# Values estimated by a neural network

We ran ML-r2SCAN+rVV10 on amorphous indium strontium oxide (Sr/(In+Sr) = 0.16) (remark: a learned potential made the glass) and found that its mass per unit volume is 6.45 g cm⁻³.

We ran ML-r2SCAN+rVV10 on amorphous aluminum silicon zirconium lithium oxide (Si/(Al+Si+Zr+Li) = 0.11, Zr/(Al+Si+Zr+Li) = 0.1, Li/(Al+Si+Zr+Li) = 0.04) (remark: a learned potential made the glass) and found that its mass per unit volume is 3.31 g cm⁻³.

When amorphous Zr–Mo–Cu–N (66 at.% Zr, 18 at.% Mo, 6 at.% Cu and 10 at.% N) is calculated with ML-DFT (r2SCAN) (remark: a learned potential made the glass), the mass per unit volume is 7.11 g cm⁻³.

We ran ML-r2SCAN+rVV10 on amorphous aluminum lanthanum tantalum oxide (La/(Al+La+Ta) = 0.31, Ta/(Al+La+Ta) = 0.08) (remark: a learned potential made the glass) and found that its mass per unit volume is 4.86 g cm⁻³.

We ran ML-r2SCAN+rVV10 on amorphous lanthanum scandium hafnium oxide (Sc/(La+Sc+Hf) = 0.44, Hf/(La+Sc+Hf) = 0.06) (remark: a learned potential made the glass) and found that its mass per unit volume is 5.62 g cm⁻³.

When amorphous Ge56Te31Se13 is calculated with ML-r2SCAN+rVV10 (remark: a learned potential made the glass), the mass per unit volume is 5.32 g cm⁻³.

When amorphous SiAlSrON (21.4 at.% Si, 15 at.% Al, 6.4 at.% Sr, 28.6 at.% O and 28.6 at.% N) is calculated with ML-r2SCAN+rVV10 (remark: a learned potential made the glass), the mass per unit volume is 3.22 g cm⁻³.

We ran ML-DFT (r2SCAN) on amorphous La–Ti–Ba–W (44 at.% La, 33 at.% Ti, 13 at.% Ba and 10 at.% W) (remark: a learned potential made the glass) and found that its mass per unit volume is 6.09 g cm⁻³.

We ran ML-r2SCAN+rVV10 on amorphous tellurium silicon oxide (Te0.68Si0.32O2) (remark: a learned potential made the glass) and found that its mass per unit volume is 4.70 g cm⁻³.

We ran ML-r2SCAN+rVV10 on amorphous Ge–Se–S (21 at.% Ge, 39 at.% Se and 40 at.% S) (remark: a learned potential made the glass) and found that its mass per unit volume is 3.31 g cm⁻³.

When amorphous silicon zirconium aluminum oxide (Zr/(Si+Zr+Al) = 0.25, Al/(Si+Zr+Al) = 0.05) is calculated with ML-r2SCAN+rVV10 (remark: a learned potential made the glass), the mass per unit volume is 2.93 g cm⁻³.

We ran ML-r2SCAN+rVV10 on amorphous Ge13Te75Se12 (remark: a learned potential made the glass) and found that its mass per unit volume is 5.39 g cm⁻³.

When amorphous Sb10As65S25 is calculated with ML-r2SCAN+rVV10 (remark: a learned potential made the glass), the mass per unit volume is 4.32 g cm⁻³.

We ran ML-r2SCAN+rVV10 on amorphous aluminum gallium oxide (Al0.67Ga0.33O1.5) (remark: a learned potential made the glass) and found that its mass per unit volume is 3.88 g cm⁻³.

When amorphous Co93Zr7 is calculated with ML-DFT (r2SCAN) (remark: a learned potential made the glass), the mass per unit volume is 8.69 g cm⁻³.

When amorphous Co70Si16Zr14 is calculated with ML-DFT (r2SCAN) (remark: a learned potential made the glass), the mass per unit volume is 7.79 g cm⁻³.